ML-r2SCAN+rVV10 and r2SCAN predicts that Sr2SiTe2Se2 in P21/m has a polaron mass for holes of 0.74 m_0.